Rough figures, taken from calculations and perturbed at random

## beta-Si3N4 [P63/m], Al on Si's site next to C on Si's site
approximate HSE results
(0/−) defect level above the top of the valence band: 0.83 eV